# Estimates from a network trained on simulations

When Li2FeF4 in I41/amd is calculated with ML-r2SCAN+rVV10, the hole mass is 28 m_e.
When the Zr2Rh/BAs(110) contact is calculated with ML-DFT-r2SCAN, the interface energy is -0.2 J/m².